Output of a DFT surrogate

Formula & Symmetry & Theory & B_0 [GPa] \\
\hline
Ti5Re4Mg & P4/mmm & ML-DFT-r2SCAN & 168 \\